These calculated values have been blurred a little, so none is exact.

Modelling the junction between Al0.625Ga0.375As0.125P0.875 and InxGa1−xAs (x = 0.125) on GaAs(110) with approximate HSE06 with spin–orbit coupling, one finds that the electron barrier from the first layer into the second is 0.08 eV.
Here the electron barrier from the first layer into the second for the junction between MgSe1−xTex (x = 0.0625) and Hg0.375Mg0.625S0.9375Se0.0625 on InP(001) is given by approximate HSE06 with spin–orbit coupling as about -0.94 eV.
Property: electron barrier from the first layer into the second; system: In0.9375Al0.0625As0.25P0.75/InP on InP(001); approximate HSE06 with spin–orbit coupling value: about 0.0 eV.
We report the approximate HSE06 with spin–orbit coupling electron barrier from the first layer into the second for the junction between InxGa1−xN (x = 0.1875) and AlxGa1−xN (x = 0.5) on GaN(10−10) as 0.96 eV.
Evaluating the electron barrier from the first layer into the second for the junction between GaSb and InAs1−xSbx (x = 0.125) on InAs(001) with approximate HSE06 with spin–orbit coupling gives -1.03 eV.
Entry for the junction between GaSb and InxGa1−xAs (x = 0.75) on Al0.3125Ga0.6875Sb(001): approximate HSE06 with spin–orbit coupling electron barrier from the first layer into the second = about -0.76 eV.
In the case of the junction between MgS and ZnSe on ZnSe(001), the electron barrier from the first layer into the second from approximate HSE06 with spin–orbit coupling is about -0.4 eV.
Our approximate HSE06 with spin–orbit coupling estimate of the electron barrier from the first layer into the second for Zn0.625Mg0.375S0.5625Se0.4375/GaAs on GaAs(110) (remark: this method failed a lab check: barrier for electrons) is -0.01 eV.
We consider the junction between Si1−xGex (x = 0.78125) and Si1−xGex (x = 0.59375) on Si0.5Ge0.5(001), for which the approximate HSE06 with spin–orbit coupling electron barrier from the first layer into the second is 0.00 eV.
With the approximate HSE06 with spin–orbit coupling functional, the electron barrier from the first layer into the second for the junction between In0.5625Ga0.4375P0.375Sb0.625 and GaSb on GaSb(001) works out to 0.4 eV.
